README: all listed values are machine-learned estimates of what the stated method would give and should not be cited as calculations or measurements. Some random noise has been added.

Evaluating the relaxed separation work for Sn(100) deposited over Mn impurities at 9.9e14 cm⁻² on C40-type TaSi2(10-11) (remark: not checked against measurements) with estimated r2SCAN gives 2.4 J/m2.
Checked the estimated r2SCAN work of separation (relaxed, with the impurity staying on whichever surface gives the lower energy) for an overlayer of Ti(0001) on FeB-type TiB(210) with a sheet density of 2.6e14 B atoms per cm² at the buried interface (remark: not checked against measurements) and got 4.5 J/m².
[estimated r2SCAN+rVV10] The relaxed adhesion energy (work per area to split the interface, minimized over which surface keeps the impurity) for the Cu(111)/Sc-ended aluminium diboride-type ScB2(0001) interface after the addition of Ti at an areal density of 2.6 nm^-2 (remark: this method has passed no lab check, and failed one on pairs that react) is about 3.7 J/m².
Next is the K(110)/wurtzite-type GaN(10-10) interface with B at a coverage of 2.50 ML (remark: not checked against measurements), where estimated r2SCAN puts the interfacial work of separation (both surfaces relaxed, impurity retained by the one that binds it more strongly) at 1.0 J/m2.
Based on estimated r2SCAN+rVV10, the relaxed film-substrate work of separation for Sn(100) deposited over a sheet density of 4.2e14 O atoms per cm² on Mo-ended cubic perovskite-type SrMoO3(001) (remark: this method has passed no lab check, and failed one on pairs that react) is estimated at 0.6 J/m2.
In this work, the relaxed interfacial work of separation for a layer of Ni(001) on a substrate of β-YF3-type YF3(111) with Cr at 0.33 monolayer coverage sandwiched between them (remark: not checked against measurements) at the estimated r2SCAN level is about 1.0 J/m².
Checked the estimated r2SCAN+rVV10 interfacial work of separation (both surfaces relaxed, impurity retained by the one that binds it more strongly) for an interface holding H at an areal density of 5.7 nm^-2 between Cu(001) and VSi-ended A15-type V3Si(001) (remark: this method has passed no lab check, and failed one on pairs that react) and got about 3.0 J/m2.
Note on Cu(001) in contact with N-ended TaN(10-12) (tungsten carbide structure) across an interface containing a sheet density of 8.0e14 H atoms per cm² (remark: this method has passed no lab check, and failed one on pairs that react): relaxed film-substrate work of separation with estimated r2SCAN+rVV10 is 1.5 J/m2.
